These calculated values have been blurred a little, so none is exact

compound  case  functional  remark  result
4H-SiC  C interstitial paired with Si on the C sublattice at nearest-neighbour distance  approximate HSE06  Si_C–C_i(+4) has rearranged away from the named sites; Si_C–C_i(+4) may not be converged; Si_C–C_i(+2) has rearranged away from the named sites  location of ε(+4/+2) above the valence band edge 1.36 eV
baddeleyite (ZrO2)  complex of substitutional La on the Zr sublattice and N on the O site  approximate HSE06  -  transition level above valence band (+3/+1) 1.34 eV
monoclinic HfO2  V_O vacancy beside an Y_Hf substitution  approximate HSE06  -  location of ε(-1/-2) above the valence band edge 5.24 eV
wurtzite GaN  nearest-neighbor pair of Li substituting for Ga and a C atom occupying a N site  approximate HSE06  C_N–Li_Ga can rearrange into a lower defect  ε(+1/-2) referenced to the valence band edge 1.45 eV